Output of a DFT surrogate for materials that may not exist (not calculations)

ML-r2SCAN+rVV10 shifted to the HSE06 gap run on C12H16F2O3S (space group P-1, No. 2) finished: refractive index at long wavelengths = 1.65
ML-r2SCAN+rVV10 shifted to the HSE06 gap run on Mg2Be3Zn4P8 (space group P21, No. 4) finished: refractive index at long wavelengths = 3.23
ML-r2SCAN+rVV10 shifted to the HSE06 gap run on Ba2TiGeS5 (space group P1) finished: refractive index at long wavelengths = 2.56
ML-r2SCAN+rVV10 shifted to the HSE06 gap run on C12H9Cl3O2Se (space group P-1) finished: refractive index at long wavelengths = 1.85
ML-r2SCAN shifted to the HSE06 gap run on Al3RhO6 (space group Pc) finished: refractive index at long wavelengths = 2.00
ML-r2SCAN shifted to the HSE06 gap + SOC run on CaLaO(PO4) (space group Cm) finished: refractive index at long wavelengths = 1.74
ML-r2SCAN shifted to the HSE06 gap run on CaMnZnF6 (space group P-31c) finished: refractive index at long wavelengths = 1.480
ML-r2SCAN shifted to the HSE06 gap + SOC run on CsK2NaI4 (space group P2/m, No. 10) finished: refractive index at long wavelengths = 1.75
ML-r2SCAN+rVV10 shifted to the HSE06 gap run on Al2Ge19H10N2O15 (space group P2) finished: refractive index at long wavelengths = 2.13
ML-r2SCAN+rVV10 shifted to the HSE06 gap run on P2H8N4O4S (space group P-1, No. 2) finished: refractive index at long wavelengths = 1.66
ML-r2SCAN shifted to the HSE06 gap + SOC run on Sr4N2AtF (space group P-1) finished: refractive index at long wavelengths = 2.22
ML-r2SCAN+rVV10 shifted to the HSE06 gap run on CuHgBe2GaTe5 (space group C2221) finished: refractive index at long wavelengths = 3.02
ML-r2SCAN+U shifted to the HSE06 gap run on Rb3Ni2RuO6 (space group C2/m, No. 12) finished: refractive index at long wavelengths = 2.19
ML-r2SCAN shifted to the HSE06 gap run on K3Mn2TlS6 (space group P21/m) finished: refractive index at long wavelengths = 2.51
ML-r2SCAN shifted to the HSE06 gap run on Mn3(AsO4)2 (space group R-3m) finished: refractive index at long wavelengths = 1.87
ML-r2SCAN shifted to the HSE06 gap run on SrScF5 (space group Immm, No. 71) finished: refractive index at long wavelengths = 1.408
ML-r2SCAN shifted to the HSE06 gap run on MgZnHf2O6 (space group C2/c, No. 15) finished: refractive index at long wavelengths = 1.91
ML-r2SCAN+U+rVV10 shifted to the HSE06 gap run on MnTi2(BO3)2 (space group C2/m, No. 12) finished: refractive index at long wavelengths = 2.18
ML-r2SCAN+rVV10 shifted to the HSE06 gap run on BaGdCuTe3 (space group Cmcm) finished: refractive index at long wavelengths = 2.86
ML-r2SCAN+rVV10 shifted to the HSE06 gap run on K5H3Cl2 (space group C2/m, No. 12) finished: refractive index at long wavelengths = 1.553
ML-r2SCAN+rVV10 shifted to the HSE06 gap run on BaHgOSe (space group P63mc, No. 186) finished: refractive index at long wavelengths = 2.37
ML-r2SCAN+rVV10 shifted to the HSE06 gap run on CsLiCdBr4 (space group P21/m) finished: refractive index at long wavelengths = 1.77
ML-r2SCAN shifted to the HSE06 gap run on KBi2NbO6 (space group P21/c, No. 14) finished: refractive index at long wavelengths = 2.24
ML-r2SCAN shifted to the HSE06 gap run on BaAcAlS4 (space group P21/m, No. 11) finished: refractive index at long wavelengths = 2.23